amorphous S83Sc17 oxynitride with 9% N was studied in ML-r2SCAN meta-GGA (remark: a learned potential made the glass), where its estimated energy gap including band tails equals 3.54 eV.

Within an ML model of the study of adsorption in HSE06 (starting from r2SCAN's structures), a (0001)-oriented surface of P1 Pd3 Zn2 (space group R3̄m, #166) is found to have a DFT-HSE06 adsorption energy of atomic hydrogen of -0.27 eV.

Within ML-HSE06 hybrid DFT, W incorporated on the Nb sublattice (WNb) in Li4 Nb3 O12 Ta1 (space group R3, #146) (remark: further charges may be stable) is found to have an acceptor ionization energy (0/-) of 4.46 eV.

Within ML-r2SCAN meta-GGA, melt-quenched amorphous Fe₅₅B₄₀N₅ (remark: a learned potential made the glass) is found to have a formation energy E_f of -0.02 eV atom⁻¹.

Au1 B6 Sc2 (space group Pbam, #55) was studied in ML-r2SCAN meta-GGA, where its ω_p equals 3.05 eV.

RbMgAsO4 (space group Pnma) was studied in ML-r2SCAN meta-GGA, where its valence-band hole effective mass equals 3.9 m₀.

amorphous As18Sb14Se68 was studied in ML-r2SCAN+rVV10 (remark: a learned potential made the glass), where its mass per unit volume equals 4.70 g/cm3.

As4 Ca3 Sb2 (space group C2/m, #12) was studied in ML-r2SCAN+rVV10, where its bulk modulus B equals 41.6 GPa.

Within ML-r2SCAN meta-GGA, Fe2 Pd5 Ru3 Sc6 Zn3 (space group C2/m, #12) is found to have a shear elastic modulus of 51 GPa.

the interface of PbTiO₃ with BaₓPb₁₋ₓSnO₃ (x = 0.5) (substrate: KNbO₃(001)) was studied in an ML model of a dielectric-dependent hybrid with spin–orbit coupling (remark: this method failed a lab check), where its VBM of PbTiO₃ relative to Ba₀.₅Pb₀.₅SnO₃ equals 0.98 eV.

amorphous La0.9Mg0.1O0.88N0.38 on GaN was studied in ML-r2SCAN with hybrid band edges (remark: a learned potential made the glass; this method failed a lab check), where its CBM of La₀.₉Mg₀.₁O₀.₈₈N₀.₃₈ relative to GaN equals 0.53 eV.

Within ML-r2SCAN+rVV10 with HSE06 band edges, the BP(111)B [F4̄3m]/Ge(110) [Fd3̄m] heterojunction is found to have a VBM of BP relative to Ge of -0.74 eV.